Provenance: each value below was estimated by a machine-learned model emulating the named method, and none was calculated or measured. Some random noise has been added.

Result for Cd on Zn's site next to F on Se's site in zinc-blende ZnSe (F-43m), ML-estimated HSE06 hybrid DFT level, pair binding energy (neutral defects, positive means attraction): about 0.98 eV.
The table lists the ML-estimated HSE06 hybrid DFT association energy for neutral defects (positive if bound) for interstitial iron paired with interstitial chromium in 2H-AlN as 1.2 eV.
ML-estimated HSE06 hybrid DFT puts the association energy (energy released on pairing) for neutral pair from neutral constituents for a vacancy of Sb next to interstitial Cu in zinc-blende GaSb (F-43m) at 1.9 eV.
System: a vacancy of Zn next to interstitial H in zinc-blende ZnS (F-43m); functional: ML-estimated HSE06 hybrid DFT; binding energy (positive if they attract) (between neutral defects): 4.4 eV.
This section concerns H on S's site next to interstitial O in 2H-MoS2 (P63/mmc), whose complex binding energy for neutral pair from neutral constituents (positive = bound) in ML-estimated HSE06 hybrid DFT is 2.5 eV.
The ML-estimated HSE06 hybrid DFT number for the neutral-state binding energy of silver at a site normally held by W in the first coordination shell of one beryllium atom in place of a host W atom in 1L WSe2 is 1.6 eV.
Question: For a V_Ce-B_Ce pair in fluorite CeO2, what is the binding energy of the complex for neutral defects (positive = bound) in ML-estimated HSE06 hybrid DFT? Answer: 0.39 eV.
With ML-estimated HSE06 hybrid DFT, the binding energy (isolated defects minus complex) for neutral defects for H(Se)–Ca(W) in 2H-WSe₂ is 1.2 eV.
For the Ca_Ge–F_O pair in tetragonal GeO2, the ML-estimated HSE06 hybrid DFT complex binding energy for neutral pair from neutral constituents (energy cost of separating the pair) is 4.0 eV.
For a Cl interstitial complexed with H substituting for S (Cl_i–H_S) in tungstenite (tungsten disulfide) (P6_3/mmc), the pair binding energy (neutral pair from neutral constituents, positive = bound) expected from ML-estimated HSE06 hybrid DFT is about 3.1 eV.
Using ML-estimated HSE06 hybrid DFT, we find that the binding energy Eb for neutral defects (energy released on pairing) for a Pd(Zn)-Pd(i) pair in ZnSe is about 1.06 eV.
In this work, the binding energy Eb for neutral defects (positive if bound) for the Na–Mo complex (Naᵢ–Mo(Ca)) in fluorite calcium fluoride at the ML-estimated HSE06 hybrid DFT level is 1.06 eV.
We report the ML-estimated HSE06 hybrid DFT binding energy (neutral defects, positive = bound) for the fluorine-titanium pair (F_{O}–Ti_{i}) in α-quartz germanium dioxide as about -0.2 eV.
Density functional theory with ML-estimated HSE06 hybrid DFT puts the binding energy Eb for neutral defects (positive if bound) for a sodium interstitial defect adjacent to antimony substituting for oxygen (Na(i)–Sb(O)) in alpha-alumina at 4.1 eV.
In ML-estimated HSE06 hybrid DFT, the binding energy (positive if they attract) (between neutral defects) associated with substitutional barium on the gallium site neighboring substitutional tungsten on the gallium site in zinc-blende gallium arsenide is 0.6 eV.
